Neural-network predictions for real and hypothetical materials (not calculations):

Nb2Ir3Ga (P63/mmc) by ML-r2SCAN -> interband imaginary permittivity ε″ at 3 eV 22.2
orthorhombic IrAuZn₂ (Cmmm) by ML-r2SCAN -> interband imaginary permittivity ε″ at 3 eV 11.3
hexagonal Hf₂PdSi₃ (P6/mmm) by ML-r2SCAN -> interband imaginary permittivity ε″ at 3 eV 16.0
orthorhombic AgZn₂Al (Pmmm) by ML-r2SCAN -> interband imaginary permittivity ε″ at 3 eV 11.0
orthorhombic Ti₄AgIn (Cmmm) by ML-r2SCAN -> interband imaginary permittivity ε″ at 3 eV 14.1
trigonal CsSi₂₇Sb₃ (P3̄1m) by ML-r2SCAN -> interband imaginary permittivity ε″ at 3 eV 14.3
cubic TiCu₄In (F4̄3m) by ML-r2SCAN -> interband imaginary permittivity ε″ at 3 eV 13.5
tetragonal Mg₂RhAl₈ (P4mm) by ML-r2SCAN -> interband imaginary permittivity ε″ at 3 eV 15.2
Mg2Ta11Si24Ge2Pb3 (C2/m) by ML-r2SCAN -> interband imaginary permittivity ε″ at 3 eV 22.2
rhombohedral Mg₃Nb₄Si₃Ir₃ (R32) by ML-r2SCAN -> interband imaginary permittivity ε″ at 3 eV 18.7
monoclinic GaFe₈Co₂Ni₇ (C2/m) by ML-r2SCAN -> interband imaginary permittivity ε″ at 3 eV 15.3
Sr3LaMg4 (P4/mmm) by ML-r2SCAN -> interband imaginary permittivity ε″ at 3 eV 6.07
CaPtCo (P213) by ML-r2SCAN -> interband imaginary permittivity ε″ at 3 eV 11.5
V6Co9RhAu22 (C2/m) by ML-r2SCAN -> interband imaginary permittivity ε″ at 3 eV 14.2
Ce5Fe2Ag3Al15 (I4mm) by ML-r2SCAN -> interband imaginary permittivity ε″ at 3 eV 15.7
Hf2TiFe4Os2Ru9 (P4/mmm) by ML-r2SCAN -> interband imaginary permittivity ε″ at 3 eV 27.1
orthorhombic Ti₃GaN (Cmcm) by ML-r2SCAN -> interband imaginary permittivity ε″ at 3 eV 13.4
monoclinic Ni₅IrGa₆ (C2/m) by ML-r2SCAN -> interband imaginary permittivity ε″ at 3 eV 9.5
Sc3Ag2Au (P4/mmm) by ML-r2SCAN -> interband imaginary permittivity ε″ at 3 eV 7.24
orthorhombic Mg₈Ru₂Sn (Imm2) by ML-r2SCAN -> interband imaginary permittivity ε″ at 3 eV 16.1
hexagonal Ti₂BeN (P6₃/mmc) by ML-r2SCAN -> interband imaginary permittivity ε″ at 3 eV 12.9
hexagonal Ba₃Mn₂NaO₉ (P6̄) by ML-r2SCAN -> interband imaginary permittivity ε″ at 3 eV 1.68
tetragonal La₂Pd₄RhN₃ (P4̄m2) by ML-r2SCAN -> interband imaginary permittivity ε″ at 3 eV 10.3
hexagonal Co₂Si₄Ag₃Se₈S₄ (P6₃/mmc) by ML-r²SCAN+rVV10 -> interband imaginary permittivity ε″ at 3 eV 5.29
monoclinic Sr₂Ge₅ (C2/c) by ML-r2SCAN -> interband imaginary permittivity ε″ at 3 eV 17.0
orthorhombic Y₅Ga₈Ru₂Pt₉ (Cmmm) by ML-r2SCAN -> interband imaginary permittivity ε″ at 3 eV 10.9
orthorhombic Sc₂Pt₄GaSi (Amm2) by ML-r2SCAN -> interband imaginary permittivity ε″ at 3 eV 15.5
In2NiGa (P4/mmm) by ML-r2SCAN -> interband imaginary permittivity ε″ at 3 eV 14.3
trigonal ZrTiGeC (P3) by ML-r2SCAN -> interband imaginary permittivity ε″ at 3 eV 14.7
monoclinic MnFe₇Ge₄ (C2/m) by ML-r2SCAN -> interband imaginary permittivity ε″ at 3 eV 13.3
rhombohedral Pt₃Cd₂Ga (R3̄m) by ML-r2SCAN -> interband imaginary permittivity ε″ at 3 eV 10.5
hexagonal AlIrSn (P6̄2m) by ML-r2SCAN -> interband imaginary permittivity ε″ at 3 eV 12.0